We used a machine-learned model to estimate what the named method would give for every value below; these are not calculations or measurements. Some random noise has been added.

Next is an extra iron atom between lattice sites bound to a complex of one vacancy and three As on adjoining lattice sites in Ge, where estimated hybrid DFT (HSE06) puts the attachment energy (one extra neutral interstitial joining a neutral cluster, positive if bound) at about 3.11 eV.
Checked the estimated hybrid DFT (HSE06) binding energy of the added interstitial for Ge containing the Na_i defect attached to a vacant site bordered by four Te in substitutional positions (remark: all defects neutral) and got 1.0 eV.
For the binding energy E_b (> 0 is attractive) for neutral pair from neutral constituents for the Cd_Ge–O_Ge complex in zinc blende Si0.5Ge0.5 (alloy with ordered site occupancy), the estimated hybrid DFT (HSE06) value is about 1.54 eV.
Turning to Fe on Si's site next to Zr on Si's site in zinc-blende SiGe (F-43m, an ordered alloy), the estimated hybrid DFT (HSE06) binding energy (positive if they attract) (between neutral defects) amounts to 0.72 eV.
This section concerns the Ba–Se complex (Ba_Ge–Se_Si) in zinc-blende Si0.5Ge0.5 (an ordered alloy), whose association energy for neutral defects (positive = bound) in estimated hybrid DFT (HSE06) is about 2.23 eV.
Estimated hybrid DFT (HSE06) | Al on Ge's site next to interstitial vanadium in diamond-cubic Ge (Fd-3m) | pair binding energy (neutral pair from neutral constituents, isolated defects minus complex) | 1.5 eV
This section concerns a complex of one vacancy and one Si and two Te on adjoining lattice sites in Ge (remark: all defects neutral), whose cumulative binding energy in estimated hybrid DFT (HSE06) is about 5.09 eV.
Note that the estimated hybrid DFT (HSE06) complex binding energy for neutral pair from neutral constituents (positive if bound) for H on Si's site next to Hf on Ge's site in zinc-blende SiGe (F-43m, an ordered alloy) is 2.5 eV.
As for a vacancy with three C and one Mg on neighbouring lattice sites in α-Ge, the total neutral-cluster binding energy with estimated hybrid DFT (HSE06) comes out at 2.1 eV.
Property: Eb (neutral pair from neutral constituents, energy released on pairing); system: the Co-Sc pair (Co_{Si}–Scᵢ) in zinc-blende SiGe (an ordered alloy); estimated hybrid DFT (HSE06) value: about 2.03 eV.
According to estimated hybrid DFT (HSE06), the interstitial-to-cluster binding energy for a cluster of one Be substituted next to a vacancy in diamond cubic Si (Fd-3m, cubic) with a single tantalum interstitial attached (remark: all defects neutral) equals 3.2 eV.
Within estimated hybrid DFT (HSE06), the binding energy of the complex for neutral defects (energy released on pairing) for the Pt_Ge–Bi_Ge pair in α-Ge comes to 1.3 eV.
Estimated hybrid DFT (HSE06) puts the Eb (neutral pair from neutral constituents, isolated defects minus complex) for the Bi–Ag complex (Bi_Ge–Ag_Ge) in diamond-cubic Ge at 1.2 eV.
For the complex formed when a single ruthenium interstitial joins the N4V complex in Si (remark: all defects neutral), estimated hybrid DFT (HSE06) gives the incremental interstitial binding energy as 0.3 eV.
